# A fitted model's guesses for materials that may not exist

crystal & space group & case & functional & remark & result \\
\hline
(11-20)-oriented Ga3ZnMgMn3 surface & No. 166 & - & ML-RPBE & - & OH adsorption energy (RPBE) -0.83 eV \\
W2B/ZnTe(001) & - & - & ML-r2SCAN & - & interface energy 2.17 J/m2 \\
PtF2 & No. 14 & - & ML-HSE06 & - & estimated band gap E_g 2.50 eV \\
Cr2AuTe4 & No. 227 & - & ML-r²SCAN+rVV10 & - & ħω_p 2.56 eV \\
Mg3PN & Pm-3m & - & ML-r2SCAN & - & effective hole mass 0.59 m₀ \\
Ce3ZrO6 & P21/m & (001) surface & ML-r2SCAN & - & work function φ 2.68 eV \\
PdPt2W & No. 123 & - & ML-r2SCAN & - & elastic shear modulus 111 GPa \\
amorphous SiO2/HfO2 with an oxide layer of 75% V and 25% B & - & - & ML-r2SCAN & a learned potential made the glass; this method failed a lab check; the HfO2 is largely crystalline & ΔV_T -0.206 V \\